Machine-learning estimates for possibly hypothetical materials:

ML-r²SCAN predicts that amorphous Ga21Te42Se37 (remark: a learned potential made the glass) has a total dielectric constant (electronic + ionic) of 22. ML-r²SCAN gives amorphous In45Al24Sn19Sb12 oxide (remark: a learned potential made the glass) a total dielectric constant (electronic + ionic) of 14. ML-r²SCAN predicts that Zr0.67Al0.18Ti0.15O1.91 glass (remark: a learned potential made the glass) has a total dielectric constant (electronic + ionic) of 22. ML-r²SCAN gives Ga0.65Zn0.31Mg0.04O1.33 glass (remark: a learned potential made the glass) a total dielectric constant (electronic + ionic) of 12. ML-r²SCAN gives Zr0.47Al0.36Ta0.17O1.9 glass (remark: a learned potential made the glass) a total dielectric constant (electronic + ionic) of 18. ML-r²SCAN gives amorphous Hf58P25Ti13Zr4 oxide (remark: a learned potential made the glass) a total dielectric constant (electronic + ionic) of 14. ML-r²SCAN gives Y0.78K0.22O1.28 glass (remark: a learned potential made the glass) a total dielectric constant (electronic + ionic) of 16. ML-r²SCAN gives Al-H glass (30 at.% H, balance Al, 2.056 g/cc) (remark: a learned potential made the glass) a total dielectric constant (electronic + ionic) of 14. ML-r²SCAN gives amorphous 98SiO2·2La2O3 (remark: a learned potential made the glass) a total dielectric constant (electronic + ionic) of 4.3. ML-r²SCAN gives amorphous Zr60Pd21Ta19 oxide (remark: a learned potential made the glass) a total dielectric constant (electronic + ionic) of 22. ML-r²SCAN predicts that amorphous Ge34Sb18Se48 (remark: a learned potential made the glass) has a total dielectric constant (electronic + ionic) of 22. ML-r²SCAN predicts that amorphous As20Te40S26Se14 (remark: a learned potential made the glass) has a total dielectric constant (electronic + ionic) of 19. ML-r²SCAN predicts that Ta0.44Zr0.35Hf0.21O2.22 glass (remark: a learned potential made the glass) has a total dielectric constant (electronic + ionic) of 20. ML-r²SCAN predicts that Se0.58Sb0.21Zn0.21 glass (remark: a learned potential made the glass) has a total dielectric constant (electronic + ionic) of 20. ML-r²SCAN predicts that S0.54Ge0.26Te0.2 glass (remark: a learned potential made the glass) has a total dielectric constant (electronic + ionic) of 9. ML-r²SCAN gives Te0.69Bi0.26Hf0.03Zr0.02O1.87 glass (remark: a learned potential made the glass) a total dielectric constant (electronic + ionic) of 23. ML-r²SCAN predicts that Te0.56Ag0.25Si0.19 glass (remark: a learned potential made the glass) has a total dielectric constant (electronic + ionic) of 22. ML-r²SCAN predicts that Si0.33Mg0.28Al0.29B0.1O1.52 glass (remark: a learned potential made the glass) has a total dielectric constant (electronic + ionic) of 6.6. ML-r²SCAN gives Ga0.44B0.41In0.15Ox glass (remark: a learned potential made the glass) a total dielectric constant (electronic + ionic) of 9. ML-r²SCAN gives amorphous Si72P25K3 oxide (remark: a learned potential made the glass) a total dielectric constant (electronic + ionic) of 4.2. ML-r²SCAN gives Ta0.56Zr0.35Hf0.09O2.28 glass (remark: a learned potential made the glass) a total dielectric constant (electronic + ionic) of 20. ML-r²SCAN predicts that amorphous Ti59Bi27Cu14 oxide (remark: a learned potential made the glass) has a total dielectric constant (electronic + ionic) of 30. ML-r²SCAN gives Hf0.44Ta0.37Ge0.19O2.19 glass (remark: a learned potential made the glass) a total dielectric constant (electronic + ionic) of 16. ML-r²SCAN predicts that InZnOx glass (In:Zn = 71:29) (remark: a learned potential made the glass) has a total dielectric constant (electronic + ionic) of 15. ML-r²SCAN gives H0.45C0.23Si0.22O0.1 glass (2.083 g/cc) (remark: a learned potential made the glass) a total dielectric constant (electronic + ionic) of 5.2. ML-r²SCAN predicts that As0.53In0.26Se0.21 glass (remark: a learned potential made the glass) has a total dielectric constant (electronic + ionic) of 20. ML-r²SCAN gives Si0.81B0.14Al0.05O1.91 glass (remark: a learned potential made the glass) a total dielectric constant (electronic + ionic) of 3.8. ML-r²SCAN predicts that Ti0.66Nb0.34O2.17 glass (remark: a learned potential made the glass) has a total dielectric constant (electronic + ionic) of 29. ML-r²SCAN predicts that Ba0.58Pb0.22Ti0.2O1.2 glass (remark: a learned potential made the glass) has a total dielectric constant (electronic + ionic) of 16. ML-r²SCAN gives Nb0.57Ta0.38Mg0.05O2.42 glass (remark: a learned potential made the glass) a total dielectric constant (electronic + ionic) of 21. ML-r²SCAN predicts that scandium lanthanum oxynitride glass (La/(Sc+La) = 0.23, N/(N+O) = 0.05) (remark: a learned potential made the glass) has a total dielectric constant (electronic + ionic) of 23. ML-r²SCAN predicts that Zr0.91Te0.09Ox glass (remark: a learned potential made the glass) has a total dielectric constant (electronic + ionic) of 23.